Estimated by a model fitted to DFT

formula, theory, work of separation W_sep [J/m^2]
P63/mmc K3P(10-10) on P3121 BaZnO2(10-10), surrogate r2SCAN+rVV10, 1.08